Estimates, from a fitted model

# ML-estimated optical refractive index; ML-estimated formation enthalpy [eV per atom]; ML-estimated thermal conductivity λ [W/(m K)]
SrMgSi2O6 (R-3c), 1.66 -3.3 3.72
BaCdGe2O6, 1.82 -2.2 2.44
BaAg2Cl4H4O2 (P42/mnm), 1.73 -1.3 0.51
NH4MgF3, 1.39 -1.9 3.45
Cu3TiCs7BO10, 1.87 -1.9 0.94
SnPO3, 1.92 -2.0 3.64
Mg3La2Si2O10, 1.81 -3.4 3.52
Fe1.05Mn0.01Ge0.768Si0.192H6O6, 1.69 -1.4 2.01
H3MgC2BrO6, 1.57 -1.5 1.71
K2NiS2O14Na12, 1.54 -1.9 1.69
KCrSi2O6, 1.75 -2.8 4.14
Bi2CN2O2 (P63/mmc), 2.64 -0.55 1.61
Cs2NiH12S2O14, 1.50 -1.4 1.09
SrFeSi2O6, 1.73 -3.0 3.13
NdScO2.7S0.3, 2.20 -3.8 3.23
K2NaSrAgAs2, 2.87 -0.66 0.87